Estimated by a model fitted to DFT

| Formula | Theory | Remark | Work of separation [J/m²] |
|---|---|---|---|
| TiSi₂(010) [Cmcm] on BeP₂(110) | surrogate r2SCAN+rVV10 | this method failed a lab check: work of separation | 1.74 |
| Al(001)/Al-terminated γ-LiAlO2-type LiAlO₂(101) interface | surrogate r2SCAN+rVV10 | this method failed a lab check: a work of adhesion's change between two substrates | 1.3 |
| W₂C(101) on TiC(100) | surrogate r2SCAN+rVV10 | - | 4.17 |
| NbIr₃(110) on LaOS(201) | surrogate r2SCAN+rVV10 | this method failed a lab check: work of separation | 2.31 |
| LaOS(110) on BaZnF₄(110) | surrogate r2SCAN+rVV10 | - | 1.59 |
| ZrC(100) on In(001) | surrogate r2SCAN+rVV10 | - | 1.64 |
| Au(110) on HfPdSn(100) | surrogate r2SCAN+rVV10 | this method failed a lab check: work of separation | 2.77 |
| Nb₂AlC(101̄0) on MoSi₂(001) | surrogate r2SCAN+rVV10 | - | 2.4 |
| Ti₂N(110) on RbSmO₂(101̄4) | surrogate r2SCAN+rVV10 | this method failed a lab check: work of separation | 1.82 |
| Li(100) on cubic C(110) | surrogate r2SCAN+rVV10 | this method failed a lab check: work of separation | 2.93 |
| OsSb₂(010) on AlSb(110) | surrogate r2SCAN+rVV10 | - | 1.4 |
| SrNbO₃(010) on Ge(100) | surrogate r2SCAN+rVV10 | this method failed a lab check: work of separation | 1.81 |
| Ni(001)/lithiophosphate-type Li₃PO₄(010) interface | surrogate r2SCAN+rVV10 | this method failed a lab check: a work of adhesion's change between two substrates | 0.91 |
| HfSe₃(001) on BaWO₄(001) | surrogate r2SCAN+rVV10 | - | 0.27 |
| Pm-3m SrHg(110) on I4/mmm In(110) | surrogate r2SCAN+rVV10 | - | 1.35 |
| Im-3m Li(100) on C2/m NbTe2(20-1) | surrogate r2SCAN+rVV10 | - | 1.54 |